Rough figures, taken from calculations and perturbed at random

| Compound | Symmetry | Case | Functional | Remark | Result |
|---|---|---|---|---|---|
| corundum (aluminum oxide) | - | Si-vacancy pair (Si_Al–v_Al) | approximate HSE06 | Si_Al–v_Al can rearrange into a lower defect; v_Al can rearrange into a lower defect | binding energy (Si_Al• + v_Al′ ⇌ (Si_Al–v_Al)×, positive means attraction) 1.19 eV |
| h-BN | P63/mmc | Be on B's site next to interstitial H | approximate HSE06 | - | binding energy (Be_B′ + Hᵢ′ ⇌ (Be_B–Hᵢ)′′, positive means attraction) -0.48 eV |
| zinc-blende Si₀.₅Ge₀.₅ | - | C-C pair (C_Si–C_Si), an ordered alloy | approximate HSE06 | C_Si–C_Si can rearrange into a lower defect; C_Si(0) can rearrange into a lower defect | binding energy (C_Si× + C_Si× ⇌ (C_Si–C_Si)×, positive means attraction) -0.14 eV |
| HfZrO4 | Pc | Al on Zr's site next to N on O's site, an ordered alloy | approximate HSE06 | - | binding energy (neutral defects, positive means attraction) 1.05 eV |
| HfSiO₄ (hafnium orthosilicate) | I4₁/amd | B-Si pair (B_Si–Si_Hf) | approximate HSE06 | - | binding energy (Fermi level in the middle of the gap, positive means attraction) 1.01 eV |
| HfO₂ (hafnia) | Pca2₁ | N-vacancy pair (N_O–v_O) | approximate HSE06 | the host may rearrange around N_O–v_O(+7); N_O–v_O(+7) may not be converged; the host may rearrange around N_O(+7); N_O(+7) may not be converged; a level of N_O–v_O may be missing | binding energy (Fermi level at the host's own trapped hole's level, positive means attraction) -1.18 eV |
| 4H-silicon carbide | P6₃mc | B-Be pair (B_C–Be_Si) | approximate HSE06 | B_C–Be_Si can rearrange into a lower defect | binding energy (neutral defects, positive means attraction) 1.49 eV |
| monoclinic zirconium dioxide | P2₁/c | Mg-Ti pair (Mg_Zr–Ti_Zr) | approximate HSE06 | - | binding energy (Mg_Zr′′ + Ti_Zr× ⇌ (Mg_Zr–Ti_Zr)′′, positive means attraction) 0.17 eV |
| β-Ga2O3 | C2/m | N on O's site next to S on O's site | approximate HSE06 | - | binding energy (neutral defects, positive means attraction) 0.14 eV |
| ZrSiO4 | I41/amd | vacancy of O next to interstitial H | approximate HSE06 | - | binding energy (v_O′ + Hᵢ′ ⇌ (v_O–Hᵢ)′′, positive means attraction) 0.98 eV |
| bixbyite indium(III) oxide | - | C-vacancy pair (C_O–v_O) | approximate HSE06 | C_O–v_O(+6) may not be converged; C_O(+6) may not be converged | binding energy (Fermi level in the middle of the gap, positive means attraction) -2.04 eV |
| CaF2 | Fm-3m | vacancy of Ca next to interstitial H | approximate HSE06 | v_Ca–H_i(-3) may not be converged | binding energy (v_Ca′′ + Hᵢ′ ⇌ (v_Ca–Hᵢ)′′′, positive means attraction) -0.94 eV |
| Si (silicon) | - | Au-Ge pair (Au_Si–Ge_Si) | approximate HSE06 | - | binding energy (Au_Si• + Ge_Si× ⇌ (Au_Si–Ge_Si)•, positive means attraction) -0.08 eV |
| alpha-quartz silicon dioxide | - | S-H pair (S_O–Hᵢ) | approximate HSE06 | - | binding energy (S_O× + Hᵢ′ ⇌ (S_O–Hᵢ)′, positive means attraction) 0.08 eV |
| MgO (magnesia) | - | Al-N pair (Al_Mg–N_O) | approximate HSE06 | - | binding energy (Fermi level in the middle of the gap, positive means attraction) 0.56 eV |
| wurtzite GaN | P63mc | As on N's site next to As on N's site | approximate HSE06 | - | binding energy (As_N× + As_N• ⇌ (As_N–As_N)•, positive means attraction) 0.65 eV |